Machine-learning estimates, not calculations

According to ML-predicted r²SCAN+rVV10, the L12 ThRh3(110)/orthorhombic Nb3B4(001) interface has a work of separation of 5.17 J/m². According to ML-predicted r²SCAN+rVV10, P63/mmc Ti3Al(0001) on Pnma TiB(101) has a work of separation of 4.57 J/m². At the ML-predicted r²SCAN+rVV10 level, Tl(0001) on HfGeO4(001) (scheelite structure) (remark: this method failed a lab check: a work of adhesion's change between two substrates) shows a work of separation of 0.5 J/m². According to ML-predicted r²SCAN+rVV10, the cubic CaS(100)/tetragonal Ca2ZnN2(001) interface has a work of separation of 0.51 J/m². According to ML-predicted r²SCAN+rVV10, the interface between Ti(0001) and MgF2(100) (rutile structure) (remark: this method failed a lab check: a work of adhesion's change between two substrates) has a work of separation of 0.98 J/m². At the ML-predicted r²SCAN+rVV10 level, Pm-3m NdB6(111) on Pm-3m SmRh(111) shows a work of separation of 2.72 J/m². According to ML-predicted r²SCAN+rVV10, the C15 MgCu2(100)/orthorhombic NiSi(011) interface has a work of separation of 2.86 J/m². At the ML-predicted r²SCAN+rVV10 level, the interface between Pd(111) and ZrSiO4(100) (zircon structure) (remark: this method failed a lab check: a work of adhesion's change between two substrates) shows a work of separation of 1 J/m². At the ML-predicted r²SCAN+rVV10 level, P63mc MoN(10-10) on P4/nmm Bi2OS2(001) (remark: this method failed a lab check: work of separation) shows a work of separation of 1.48 J/m². According to ML-predicted r²SCAN+rVV10, the cubic ScPt(110)/hexagonal Be(0001) interface has a work of separation of 2.82 J/m². At the ML-predicted r²SCAN+rVV10 level, the tetragonal V3B2(201)/tetragonal Mo2B(001) interface shows a work of separation of 5.62 J/m². According to ML-predicted r²SCAN+rVV10, I41/amd Sn(110) on Cmcm LaRh(111) has a work of separation of 2.09 J/m². At the ML-predicted r²SCAN+rVV10 level, the trigonal Ta2C(0001)/tetragonal WSi2(101) interface shows a work of separation of 4.71 J/m². According to ML-predicted r²SCAN+rVV10, the CsCl-type TmTl(100)/cubic ScSb(100) interface has a work of separation of 1.74 J/m². According to ML-predicted r²SCAN+rVV10, the B2 YAg(100)/orthorhombic ThSe2(101) interface (remark: this method failed a lab check: work of separation) has a work of separation of 1.67 J/m². At the ML-predicted r²SCAN+rVV10 level, P63/mmc Zr(0001) on Fm-3m Au(110) shows a work of separation of 3.97 J/m². At the ML-predicted r²SCAN+rVV10 level, the 413 MAX phase AlTi4N3(0001)/chalcopyrite-type CuPN2(100) interface (remark: this method failed a lab check: work of separation) shows a work of separation of 3.97 J/m². According to ML-predicted r²SCAN+rVV10, P-31m Ta2N(0001) on Pnnm In4Te3(010) (remark: this method failed a lab check: work of separation) has a work of separation of 2.24 J/m². According to ML-predicted r²SCAN+rVV10, the fcc Pt(111)/α-SeO2(100) interface (remark: this method failed a lab check: work of separation) has a work of separation of 0.6 J/m². According to ML-predicted r²SCAN+rVV10, P42/mnm Ti2N(111) on Pm-3m LaMg(100) has a work of separation of 2.19 J/m². According to ML-predicted r²SCAN+rVV10, the orthorhombic BaTiO3(010)/tetragonal CuGaS2(101) interface has a work of separation of 1.1 J/m². According to ML-predicted r²SCAN+rVV10, the C49 ZrSi2(001)/cubic SrN2O6(100) interface (remark: this method failed a lab check: work of separation) has a work of separation of 1.01 J/m². According to ML-predicted r²SCAN+rVV10, the interface between Mo(110) and NaTaO3(001) (orthorhombic perovskite structure) (remark: this method failed a lab check: a work of adhesion's change between two substrates) has a work of separation of 1.89 J/m². According to ML-predicted r²SCAN+rVV10, Pm-3m ZrRu(111) on Cmcm CaAg(010) has a work of separation of 2.49 J/m². At the ML-predicted r²SCAN+rVV10 level, the orthorhombic Co2Si(101)/tetragonal Ti2N(110) interface shows a work of separation of 5.17 J/m². At the ML-predicted r²SCAN+rVV10 level, the monoclinic Pd7Se2(10-1)/C15 LuIr2(100) interface shows a work of separation of 3.72 J/m². At the ML-predicted r²SCAN+rVV10 level, the interface between Os(0001) and V-terminated SrVO3(001) (cubic perovskite structure) (remark: this method has passed no lab check, and failed one on pairs that react) shows a work of separation of 1.85 J/m². At the ML-predicted r²SCAN+rVV10 level, the hexagonal Hf5Ge3(0001)/rhombohedral PtTe(0001) interface shows a work of separation of 2.01 J/m². At the ML-predicted r²SCAN+rVV10 level, the bcc Cs(100)/fcc Au(100) interface shows a work of separation of 1.32 J/m². According to ML-predicted r²SCAN+rVV10, the tetragonal TiAl3(101)/monoclinic NbSb2(20-1) interface has a work of separation of 2.44 J/m². At the ML-predicted r²SCAN+rVV10 level, the CrB-type TaB(010)/rock-salt TbAs(100) interface shows a work of separation of 2.7 J/m². According to ML-predicted r²SCAN+rVV10, the interface between Cu(111) and Al2O3(100) (β-gallia structure) (remark: this method failed a lab check: a work of adhesion's change between two substrates) has a work of separation of 0.54 J/m².